Machine-learning estimates (not first-principles results):

Task: estimate the ML-r2SCAN+rVV10 result for a (11-1)-oriented TiVCu14Ge2Se16 surface in P1.
Answer: workfunction 5.4 eV

Task: estimate the ML-r2SCAN+rVV10 result for YMgScSb4 in P-4m2.
Answer: αV/3 at 300 K 14 10⁻⁶/K

Q: What does ML-r²SCAN give for a (001)-oriented Cu2AgZn3 surface in Immm?
A: The surface energy σ is 1.1 J/m².

Task: estimate the ML-r2SCAN+rVV10 result for Fd-3m YNi2(111) on P42/mnm MnO2(100) (remark: this method failed a lab check).
Answer: W_sep 5.0 J/m²

Q: What does ML-r²SCAN give for Sr4MgZnF12 in Cm?
A: The incompressibility is 71 GPa.

Q: What does ML-r2SCAN+rVV10 give for hexagonal TaSi2(0001)/trigonal BeF2(10-11) (remark: this method failed a lab check)?
A: The W_sep is 0.8 J/m².

Task: estimate the ML-r²SCAN result for V4SnC2P in P-6m2.
Answer: formation enthalpy -0.6 eV per atom

Q: What does ML-r²SCAN give for a-MgAlOxNy (Mg:Al = 63:37, O:N = 82:18) (remark: a learned potential made the glass)?
A: The static k value is 10.

Task: estimate the ML model of the study of adsorption in HSE06 (starting from r2SCAN's structures) result for the (211) surface of ScPdCuAl in F-43m.
Answer: hybrid-DFT (HSE06) adsorption energy for *H -0.8 eV

Task: estimate the ML-r2SCAN+rVV10 result for a-Si0.14As0.37Sb0.2Te0.29 (remark: a learned potential made the glass).
Answer: formation energy per atom 0.1 eV per atom

Q: What does ML-r²SCAN give for Ca3Pd2Al2 in Pbcm?
A: The predicted band gap Eg is 0.0 eV.

Q: What does ML-r²SCAN give for crystalline HfNbN2/amorphous HfSiO4, interfacial oxygen 7 nm⁻² (remark: a learned potential made the glass)?
A: The work of separation W_sep without relaxation is 3.4 J/m².

Task: estimate the ML-r²SCAN result for a dilute solid solution of silver in fcc Al.
Answer: heat of solution with respect to the pure elemental solute 0.2 eV

Q: What does ML-r²SCAN give for CaIn3AsSe4 in R3m?
A: The modulus of rigidity is 13 GPa.

Q: What does ML-r²SCAN give for amorphous Co84B7P9 (remark: a learned potential made the glass)?
A: The formation energy per atom is 0.0 eV per atom.

Task: estimate the ML-r²SCAN result for Al3InTePt3 in P42/mcm.
Answer: predicted band gap Eg 0.0 eV

Task: estimate the ML-r2SCAN+U result for ThMn15VSi8O35 in P1.
Answer: effective mass of electrons 8 m₀

Task: estimate the ML model of a dielectric-dependent hybrid with spin–orbit coupling result for the junction between Ba0.5Pb0.5Zr0.25Ti0.75O3 and YInO3, coherently strained to (001)-oriented SrTiO3 (remark: this method failed a lab check).
Answer: band offset CBM(second layer) − CBM(first layer) 1.7 eV

Q: What does ML-r2SCAN+rVV10 give for La3PaS7 in Cmcm?
A: The directionally averaged lattice thermal conductivity κl at 300 K for a monoisotopic composition (Peierls–Boltzmann equation, r2SCAN) is 2.1 W/mK.

Task: estimate the ML-r²SCAN result for NaMgBrCl2 in Pnma (T = 300 K).
Answer: lattice thermal conductivity κl in the absence of isotopic disorder 1.3 W/mK

Task: estimate the ML-r²SCAN result for the Bi_Nd + Nd_Bi antisite pair in Nd3BiO6 in R-3 (charge: 0).
Answer: energy required to interchange two atoms on nearby lattice sites 0.1 eV

Task: estimate the ML-r2SCAN+rVV10 result for C40 NbGe2(10-11)/trigonal SnS2(0001) (remark: this method failed a lab check).
Answer: W_sep 1.0 J/m²

Task: estimate the ML-r²SCAN result for a (101)-oriented Ni2Si surface in I4/mcm.
Answer: DFT-r2SCAN adsorption energy of atomic oxygen -0.1 eV

Q: What does ML-r²SCAN give for the LaPb3/3C-SiC(100) contact?
A: The interface energy is 1.7 J/m².